# Estimates from a network trained on simulations (not simulated directly)

Compound  Space group  Functional  Electron effective mass [m0]
Bi4Ga3In9S24  Pm, monoclinic  ML-r²SCAN+rVV10  0.50
CeS4Zr  P4/mmm, tetragonal  ML-r²SCAN  12.0